Machine-learning estimates for materials that may not exist.

Crystal, Space group, Theory, R at λ = 633 nm [%]
Ba2AuZn2, C2/c, ML-r2SCAN, 62.6
ZnAu2La8, C2/m, ML-r2SCAN, 68.4
Sn2Ga2Mg2Sr, P-43m, ML-r2SCAN, 58.7
AuGeBi, C2, ML-r2SCAN+rVV10, 61.3
Ga2Au4Ge, Cmmm, ML-r2SCAN, 74.8
AlAgGe3, I4mm, ML-r2SCAN, 61.0
Bi2Ti3Te, Cmcm, ML-r2SCAN, 49.4
GaPt8Mg2, Immm, ML-r2SCAN, 62.8
PdIrMg2, P4/mmm, ML-r2SCAN, 64.4
PtSiAs, F-43m, ML-r2SCAN, 42.8
HfTiSb2, Pmma, ML-r2SCAN, 48.2
Hf2MgSc2TiGa3, P-6m2, ML-r2SCAN, 53.7
CuPd4Ni3, C2/m, ML-r2SCAN, 69.4
In14Mg20Cs3, Pm-3m, ML-r2SCAN, 65.5
RhPtScP2, I-4m2, ML-r2SCAN, 51.5
ZnIn11Ba, C2/m, ML-r2SCAN, 82.7